Estimated by a model fitted to DFT

According to ML-predicted HSE06, the +1 state of Ti on interstitial sites in hafnon, HfSiO4 has a migration barrier of 0.68 eV.
According to surrogate HSE06, carbon at an oxygen site next to interstitial oxygen in α-quartz SiO2 (remark: shallow levels aren't counted) has a 0/-1 level below the conduction band minimum of 2.62 eV.
According to ML-estimated r2SCAN, mobile interstitial N in charge state +1 in HfO2 (polar orthorhombic) has an energy barrier for diffusion (excluding formation) of 1.24 eV.
At the ML-HSE06 level, a complex of Se at an O site and Ti in place of one Ga atom in β-Ga2O3 (remark: shallow levels aren't counted) shows a ε(+3/+1) above the valence band maximum of 1.11 eV.
At the ML-estimated HSE06 level, a nearest-neighbor pair of N replacing an O atom and a Mo_Ge substitution in α-quartz GeO2 (space group P3121) shows a stabilization energy of the pair in Mo_Ge(0) + N_O(-1) → Mo_Ge–N_O(-1) of 0.48 eV.
According to estimated HSE06, a fluorine interstitial beside a Te_Si substitution in 4H-SiC has a binding energy (positive if they attract) (Te_Si(+2) + F_i(-1) → Te_Si–F_i(+1)) of 1.21 eV.
At the estimated r2SCAN level, vacancy-mediated Be_Zn (V_Zn partner) with charge -2 in ZnTe (zinc-blende) shows an activation energy for migration of 1.52 eV.
According to surrogate HSE06, an extra N atom between lattice sites with one Si atom in place of a host Sr atom as its nearest neighbour in tetragonal SrTiO3 (space group I4/mcm) (remark: shallow levels aren't counted) has a transition level above valence band (+5/+4) of 0.98 eV.
At the ML-HSE06 level, the Br_N-N_i pair in wurtzite GaN shows a binding energy of the pair in charge state +3 of -2.31 eV.
At the surrogate HSE06 level, Zn migration by the interstitial mechanism in C (space group Fd-3m) (diamond-cubic, charge +2) shows a hopping barrier for long-range diffusion of 1.29 eV.
At the ML-HSE06 level, a complex of As in place of one N atom and substitutional Sn on the Al sublattice in wurtzite AlN shows a complex binding energy with E_F at the conduction band's bottom of 0.69 eV.
According to estimated HSE06, Cd on Zr's site next to Cd on Zr's site in zircon (ZrSiO4) has a binding energy (attraction positive) for Cd_Zr(-2) + Cd_Zr(-2) → Cd_Zr–Cd_Zr(-4) of -1.1 eV.
At the ML-predicted HSE06 level, the Ge_Be substitutional defect directly beside the O vacancy in alpha-BeO shows a binding energy (positive if they attract) (Ge_Be(-2) + v_O(-1) → Ge_Be–v_O(-3)) of 4.2 eV.
According to estimated HSE06, migration of interstitial nickel in CaF2 (space group Fm-3m) (fluorite-type, charge +1) has a long-range migration barrier of 1.8 eV.
According to surrogate HSE06, a Cu_i interstitial beside an extra, interstitial Cu atom in α-Al2O3 has a binding energy for all-neutral constituents of 2.69 eV.
According to ML-estimated HSE06, a vacant Ga site beside Cd at a Ga site in zinc-blende GaAs (remark: shallow levels aren't counted) has a location of ε(-2/-3) above the valence band edge of 0.82 eV.
At the ML-predicted HSE06 level, substitutional Pd on the Si sublattice paired with interstitial N in Si-I (remark: shallow levels aren't counted) shows a ε(0/-1) above the valence band maximum of 0.75 eV.
According to ML-r2SCAN, interstitial Ru diffusion in MoS2 (space group P63/mmc) (bulk 2H, charge 0) has an energy barrier for diffusion (excluding formation) of 1.31 eV.
At the surrogate HSE06 level, a Be_Zr substitution beside an Al_Zr substitution in monoclinic ZrO2 (space group P21/c) shows a binding energy of the pair in charge state 0 of 1.41 eV.
According to estimated HSE06, a Li_i interstitial beside Ba on the B site in cubic BN (remark: shallow levels aren't counted) has a transition level below conduction band (+1/0) of 4.31 eV.
At the ML-predicted r2SCAN level, S interstitial carrying total charge +2 in Cu2O (space group Pn-3m) (cuprite) shows an activation energy for migration of 0.83 eV.
At the ML-estimated HSE06 level, a vacancy of O next to interstitial Zn in wurtzite ZnO shows a charge-conserving binding energy for v_O(0) + Zn_i(+2) → v_O–Zn_i(+2) of 0.85 eV.
At the estimated HSE06 level, Al replacing an In atom paired with an I_P substitution in zinc-blende InP (space group F-43m) shows a binding energy (positive if they attract) (between neutral defects) of 0.21 eV.
According to estimated HSE06, interstitial Cu beside P at a La site in hexagonal La2O3 (space group P-3m1) (remark: shallow levels aren't counted) has a -1/-3 ionization level above the VBM of 4.47 eV.